Estimates, from a fitted model

# ML-estimated highest phonon frequency [cm⁻¹]; ML-estimated bulk modulus [GPa]
Ba2Mg0.1Fe0.74Ni0.15Te0.9O6 (#12): 750 130
K2N2Pd: 1100 37
Ge2O9Rb10 (#14): 670 32
MgO6Sm2Ti: 710 150
NaH0.93F0.07: 620 23
C2K2LaO8Y: 1400 70
Pb0.25Ge0.75Te: 140 34
F6MoNi: 620 22
Li3Mn2F10: 640 43
Nd2O7Re2: 730 170
AgCrO4: 920 45
In0.87Ga0.13N: 640 140
Al4V8As2O31: 1100 59
In0.91Al0.09N: 660 140
BrInS: 330 21
MoNbO7V: 980 59